Predictions of a model fitted to DFT for possibly hypothetical materials (not simulated directly):

crystal	method	remark	result
SiGe (53.125% Ge)/SiGe (3.125% Ge) heterostructure (substrate: GaAs(110))	ML-HSE06+SOC	this method failed a lab check	valence band offset Ev(Si₀.₄₆₈₇₅Ge₀.₅₃₁₂₅) − Ev(Si₀.₉₆₈₇₅Ge₀.₀₃₁₂₅) 0.27 eV
GaPSb (62.5% Sb)/GaAs heterostructure (substrate: InP(001))	ML-HSE06+SOC	this method failed a lab check	valence band offset Ev(GaP₀.₃₇₅Sb₀.₆₂₅) − Ev(GaAs) 0.22 eV
AlSb/Al₀.₅₆₂₅Ga₀.₄₃₇₅As₀.₁₂₅Sb₀.₈₇₅ heterostructure (substrate: In₀.₈₁₂₅Ga₀.₁₈₇₅As(110))	ML-HSE06+SOC	this method failed a lab check	valence band offset Ev(AlSb) − Ev(Al₀.₅₆₂₅Ga₀.₄₃₇₅As₀.₁₂₅Sb₀.₈₇₅) -0.08 eV
AlAsP (50% P)/In₀.₅Al₀.₂₅Ga₀.₂₅As₀.₂₅P₀.₇₅ heterostructure (substrate: GaAs(001))	ML-HSE06+SOC	this method failed a lab check	valence band offset Ev(AlAs₀.₅P₀.₅) − Ev(In₀.₅Al₀.₂₅Ga₀.₂₅As₀.₂₅P₀.₇₅) -0.29 eV
InGaAs (12.5% In)/Al₀.₂₅Ga₀.₇₅As₀.₂₅P₀.₇₅ heterostructure (substrate: InP(110))	ML-HSE06+SOC	this method failed a lab check	valence band offset Ev(In₀.₁₂₅Ga₀.₈₇₅As) − Ev(Al₀.₂₅Ga₀.₇₅As₀.₂₅P₀.₇₅) 0.26 eV
InGaAs (50% In)/GaAsSb (62.5% Sb) heterostructure (substrate: InP(001))	ML-HSE06+SOC	this method failed a lab check	valence band offset Ev(In₀.₅Ga₀.₅As) − Ev(GaAs₀.₃₇₅Sb₀.₆₂₅) -0.50 eV
SiGe (59.375% Ge)/SiGe (96.875% Ge) heterostructure (substrate: Si₀.₇₅Ge₀.₂₅(001))	ML-HSE06+SOC	this method failed a lab check	valence band offset Ev(Si₀.₄₀₆₂₅Ge₀.₅₉₃₇₅) − Ev(Si₀.₀₃₁₂₅Ge₀.₉₆₈₇₅) -0.40 eV
In₀.₆₈₇₅Ga₀.₃₁₂₅As₀.₂₅P₀.₇₅/In₀.₅Ga₀.₅As₀.₁₂₅P₀.₈₇₅ heterostructure (substrate: GaAs(001))	ML-HSE06+SOC	this method failed a lab check	valence band offset Ev(In₀.₆₈₇₅Ga₀.₃₁₂₅As₀.₂₅P₀.₇₅) − Ev(In₀.₅Ga₀.₅As₀.₁₂₅P₀.₈₇₅) 0.17 eV
ZnCdSe (68.75% Zn)/GaPSb (25% Sb) heterostructure (substrate: InP(001))	ML-HSE06+SOC	this method failed a lab check	valence band offset Ev(Zn₀.₆₈₇₅Cd₀.₃₁₂₅Se) − Ev(GaP₀.₇₅Sb₀.₂₅) -1.00 eV
GaAs/Al₀.₃₇₅Ga₀.₆₂₅As₀.₀₆₂₅Sb₀.₉₃₇₅ heterostructure (substrate: GaSb(001))	ML-HSE06+SOC	this method failed a lab check	valence band offset Ev(GaAs) − Ev(Al₀.₃₇₅Ga₀.₆₂₅As₀.₀₆₂₅Sb₀.₉₃₇₅) -0.05 eV
SiGe (34.375% Ge)/In₀.₃₁₂₅Ga₀.₆₈₇₅P₀.₉₃₇₅Sb₀.₀₆₂₅ heterostructure (substrate: Si₀.₅Ge₀.₅(001))	ML-HSE06+SOC	this method failed a lab check	valence band offset Ev(Si₀.₆₅₆₂₅Ge₀.₃₄₃₇₅) − Ev(In₀.₃₁₂₅Ga₀.₆₈₇₅P₀.₉₃₇₅Sb₀.₀₆₂₅) 0.15 eV
SiGe (65.625% Ge)/Si₀.₂₁₈₇₅Ge₀.₆₈₇₅Sn₀.₀₉₃₇₅ heterostructure (substrate: Si(001))	ML-HSE06+SOC	this method failed a lab check	valence band offset Ev(Si₀.₃₄₃₇₅Ge₀.₆₅₆₂₅) − Ev(Si₀.₂₁₈₇₅Ge₀.₆₈₇₅Sn₀.₀₉₃₇₅) -0.36 eV
InP/HgZnTe (6.25% Hg) heterostructure (substrate: ZnTe(001))	ML-HSE06+SOC	this method failed a lab check	valence band offset Ev(InP) − Ev(Hg₀.₀₆₂₅Zn₀.₉₃₇₅Te) -0.27 eV
ZnSSe (25% Se)/In₀.₁₈₇₅Al₀.₃₁₂₅Ga₀.₅As heterostructure (substrate: Zn₀.₈₇₅Cd₀.₁₂₅S(001))	ML-HSE06+SOC	this method failed a lab check	valence band offset Ev(ZnS₀.₇₅Se₀.₂₅) − Ev(In₀.₁₈₇₅Al₀.₃₁₂₅Ga₀.₅As) -1.46 eV
InAlAs (75% In)/GaAsSb (25% Sb) heterostructure (substrate: GaAs(001))	ML-HSE06+SOC	this method failed a lab check	valence band offset Ev(In₀.₇₅Al₀.₂₅As) − Ev(GaAs₀.₇₅Sb₀.₂₅) -0.25 eV
Ge0.90625Sn0.09375/In0.0625Al0.9375As on InAs(001)	ML-HSE06+SOC	this method failed a lab check	valence band offset Ev(Ge₀.₉₀₆₂₅Sn₀.₀₉₃₇₅) − Ev(In₀.₀₆₂₅Al₀.₉₃₇₅As) 0.97 eV
InAs/In₀.₆₂₅Al₀.₃₇₅P₀.₆₈₇₅Sb₀.₃₁₂₅ heterostructure (substrate: GaSb(001))	ML-HSE06+SOC	this method failed a lab check	valence band offset Ev(InAs) − Ev(In₀.₆₂₅Al₀.₃₇₅P₀.₆₈₇₅Sb₀.₃₁₂₅) -0.08 eV
In₀.₁₂₅Al₀.₅Ga₀.₃₇₅As/AlP heterostructure (substrate: AlP(001))	ML-HSE06+SOC	this method failed a lab check	valence band offset Ev(In₀.₁₂₅Al₀.₅Ga₀.₃₇₅As) − Ev(AlP) 1.10 eV
Ge/ZnSeTe (31.25% Te) heterostructure (substrate: Si₀.₅₆₂₅Ge₀.₄₃₇₅(110))	ML-HSE06+SOC	this method failed a lab check	valence band offset Ev(Ge) − Ev(ZnSe₀.₆₈₇₅Te₀.₃₁₂₅) 1.00 eV
InGaSb (6.25% In)/Al₀.₇₅Ga₀.₂₅As₀.₀₆₂₅Sb₀.₉₃₇₅ heterostructure (substrate: GaSb(001))	ML-HSE06+SOC	this method failed a lab check	valence band offset Ev(In₀.₀₆₂₅Ga₀.₉₃₇₅Sb) − Ev(Al₀.₇₅Ga₀.₂₅As₀.₀₆₂₅Sb₀.₉₃₇₅) 0.39 eV
SiGe (68.75% Ge)/InGaP (43.75% In) heterostructure (substrate: GaAs₀.₃₇₅Sb₀.₆₂₅(001))	ML-HSE06+SOC	this method failed a lab check	valence band offset Ev(Si₀.₃₁₂₅Ge₀.₆₈₇₅) − Ev(In₀.₄₃₇₅Ga₀.₅₆₂₅P) 0.65 eV
ZnTe/HgMgSe (25% Hg) heterostructure (substrate: Hg₀.₂₅Mg₀.₇₅Se(001))	ML-HSE06+SOC	this method failed a lab check	valence band offset Ev(ZnTe) − Ev(Hg₀.₂₅Mg₀.₇₅Se) 1.26 eV
In0.4375Al0.5625As/In0.625Ga0.375P on GaAs(001)	ML-HSE06+SOC	this method failed a lab check	valence band offset Ev(In₀.₄₃₇₅Al₀.₅₆₂₅As) − Ev(In₀.₆₂₅Ga₀.₃₇₅P) 0.28 eV
In₀.₃₇₅Al₀.₁₈₇₅Ga₀.₄₃₇₅As/InP heterostructure (substrate: GaSb(001))	ML-HSE06+SOC	this method failed a lab check	valence band offset Ev(In₀.₃₇₅Al₀.₁₈₇₅Ga₀.₄₃₇₅As) − Ev(InP) 0.35 eV